Machine-learning estimates, not calculations

With estimated HSE06, we obtain for the nearest-neighbour pair of Si on the C sublattice and a vacancy on the Si sublattice in 4H-SiC (remark: shallow levels aren't counted) a transition level above valence band (-1/-2) of 2.34 eV.

Calculations on I on C's site next to interstitial Na in diamond (C) with ML-HSE06 (remark: shallow levels aren't counted) yield a ε(+2/+1) above the valence band maximum of 2.33 eV.

Calculations on a complex of S at an O site and the O vacancy in bixbyite In2O3 in Ia-3 with surrogate HSE06 (remark: shallow levels aren't counted) yield a +4/+2 ionization level above the VBM of 0.95 eV.

Calculations on the Na_Ti-V_Ti pair in rutile TiO2 with ML-estimated HSE06 (remark: shallow levels aren't counted) yield a transition level above valence band (-3/-5) of 1.32 eV.

With ML-estimated HSE06, we obtain for an interstitial Cu atom paired with one Pd atom in place of a host Si atom at nearest-neighbour distance in silicon (remark: shallow levels aren't counted) a ε(+1/0) referenced to the valence band edge of 0.48 eV.

With surrogate HSE06, we obtain for Ti on Hf's site next to interstitial Cu in polar orthorhombic HfO2 (remark: shallow levels aren't counted) a (0/-1) level measured from the valence band maximum of 4.96 eV.

Calculations on the Al vacancy adjacent to Se on the O sublattice in θ-Al2O3 with estimated HSE06 (remark: shallow levels aren't counted) yield a ε(+2/+1) referenced to the valence band edge of 1.52 eV.

Calculations on Al on Ga's site next to N on O's site in β-Ga2O3 with ML-estimated HSE06 (remark: shallow levels aren't counted) yield a transition level above valence band (+4/+3) of 0.83 eV.

With ML-predicted HSE06, we obtain for nitrogen at an oxygen site paired with an O_i interstitial in α-quartz SiO2 (remark: shallow levels aren't counted) a transition level above valence band (+1/0) of 1.83 eV.

With ML-estimated HSE06, we obtain for Si occupying one N site adjacent to one Sn atom in place of a host Ga atom in wurtzite GaN (remark: shallow levels aren't counted) a +4/+2 level, VBM-referenced of 0.01 eV.

Calculations on the nearest-neighbour pair of one Sc atom in place of a host La atom and the Li-on-La substitution in rhombohedral LaAlO3 in R-3c with ML-estimated HSE06 (remark: shallow levels aren't counted) yield a E(-1/-2) − E_VBM of 0.76 eV.

Calculations on Li on Ge's site next to interstitial Li in rutile GeO2 with estimated HSE06 (remark: shallow levels aren't counted) yield a -1/-2 thermodynamic level (from VBM) of 1.28 eV.